Output of a DFT surrogate for real and hypothetical materials (not simulated directly):

| compound | symmetry | system | theory | remark | result |
|---|---|---|---|---|---|
| amorphous Si69Y31 oxynitride with 35% N | - | - | an ML model of a learned potential | - | mass density ρ_m 3.54 g/cm3 |
| InAs0.375P0.625/InAs0.875P0.125 heterojunction grown on InP(001) | - | - | ML-HSE06 + SOC | this method failed a lab check | valence band offset E_v(InAs0.375P0.625) − E_v(InAs0.875P0.125) -0.28 eV |
| WTcSe2S2 | P-6m2 | Ta on W's site | ML-hybrid DFT (HSE06) | further charges may be stable | charge-state transition level (1-/0) referenced to the VBM 0.09 eV |
| monoclinic HfZrI8 | #13 | - | ML-DFT (r2SCAN) | - | estimated band gap E_g 2.05 eV |
| tetragonal Ba3Sb2F4 | #123 | - | ML-DFT (r2SCAN) | - | ΔE_f -3.05 eV per atom |
| tetragonal La3MgPd12 | #123 | - | ML-DFT (r2SCAN) | - | ΔE_f -0.70 eV per atom |
| monoclinic BiSc3Te6 | #12 | - | ML-r2SCAN+rVV10 | - | elastic shear modulus 23.0 GPa |
| cubic La32SiP31 (221) surface | #215 | - | ML-r2SCAN+rVV10 | - | surface energy γ 1.09 J m-2 |
| amorphous Si68Al26B6 oxynitride with 16% N | - | - | ML-r2SCAN+rVV10 | a learned potential made the glass | modulus of elasticity in tension 98 GPa |
| SbSe2 | C2/m | - | ML-r2SCAN+rVV10 | - | average lattice thermal conductivity κ_L at 300 K without isotope scattering (Boltzmann transport equation, r2SCAN) 1.34 W/(m K) |
| tetragonal HfFeCoB2 (100) surface | #119 | - | ML-DFT (r2SCAN) | - | surface energy γ 3.03 J m-2 |
| tetragonal Cd4BeS5 (101) surface | #82 | - | ML-r2SCAN+rVV10 | - | VBM depth below vacuum 6.38 eV |
| tetragonal Rh2IrInB | #123 | - | ML-DFT (r2SCAN) | - | bulk modulus B_0 230 GPa |
| PbZr0.75Sn0.25O3/K0.5Na0.5Ta0.5Sb0.5O3 heterojunction grown on KTaO3(001) | - | - | an ML model of a dielectric-dependent hybrid + SOC | this method failed a lab check | valence band offset E_v(PbZr0.75Sn0.25O3) − E_v(K0.5Na0.5Ta0.5Sb0.5O3) 1.20 eV |
| monoclinic Al(SeH)Se | #7 | - | ML-r2SCAN+rVV10 | - | effective hole mass 1.13 mₑ |
| tetragonal Rb2NaSnF6 | #139 | - | ML-r2SCAN+U, with HSE06's ε∞ | - | ε(0) 8.8 |
| amorphous Ta73B24Ni3 | - | - | ML-DFT (r2SCAN) | a learned potential made the glass | material density 14.99 g/cm3 |
| orthorhombic La5Ni2C3 | #63 | carbon–nickel anti-site defect pair, charge: 0 | ML-DFT (r2SCAN) | - | formation energy of a close antisite pair 1.72 eV |
| SrZr0.5Ti0.5O3/PbSnO3 heterojunction grown on LaScO3(001) | - | - | an ML model of a dielectric-dependent hybrid + SOC | this method failed a lab check | valence band offset E_v(SrZr0.5Ti0.5O3) − E_v(PbSnO3) -0.69 eV |
| InSe(0001) [R3m] on top of ZnSiN2(100) [Pna21] | - | - | ML-r2SCAN+rVV10 | this method failed a lab check | interfacial work of separation 0.37 J m-2 |
| NaTaO3/PbSnO3 heterojunction grown on BaSnO3(001) | - | - | an ML model of a dielectric-dependent hybrid + SOC | this method failed a lab check | conduction band offset E_c(PbSnO3) − E_c(NaTaO3) -0.33 eV |
| amorphous SiO2/HfO2 gate stack with 75% Pr–25% Be oxide dipole layer | - | - | ML-DFT (r2SCAN) | a learned potential made the glass; this method failed a lab check; the HfO2 is largely crystalline | gate threshold voltage shift -0.487 V |
| Y5Mg4Al | P4/mmm | (110) surface | ML-DFT (r2SCAN) | - | work function φ 3.56 eV |
| monoclinic Pb3Ge2Cl12 | #12 | - | ML-hybrid DFT (HSE06) | - | estimated band gap E_g 3.91 eV |
| CuZn(110) on LiNbO3(11−20) (lithium niobate structure) | - | - | ML-r2SCAN+rVV10 | this method failed a lab check | interfacial work of separation 0.76 J m-2 |
| Fm-3m Cu(100) on F-43m BeTe(110) | - | - | ML-r2SCAN+rVV10 with HSE06 band edges | this method failed a lab check | n-type Schottky barrier 1.34 eV |
| tetragonal Sr2CaZn2 (201) surface | #127 | - | ML-DFT (LDA) | - | surface energy γ 0.62 J m-2 |
| LaFe2Si2 | I4/mmm | (114) surface | ML-DFT (r2SCAN) | - | work function φ 3.42 eV |
| β-Ga2O3(001) contacted by Gd3Si5 | - | - | ML-DFT (r2SCAN) | - | interface energy per unit area -2.11 J m-2 |
| orthorhombic Te3B4 | #71 | - | ML-DFT (r2SCAN) | - | elastic shear modulus 29.7 GPa |
| CdIr2O5 | Cmcm | - | ML-hybrid DFT (HSE06) | without LO-TO splitting | highest Γ-point phonon frequency 736 cm^-1 |
| In0.1875Al0.0625Ga0.75As0.4375P0.5625/GaAs0.875P0.125 heterojunction grown on GaP(001) | - | - | ML-HSE06 + SOC | this method failed a lab check | conduction band offset E_c(GaAs0.875P0.125) − E_c(In0.1875Al0.0625Ga0.75As0.4375P0.5625) 0.04 eV |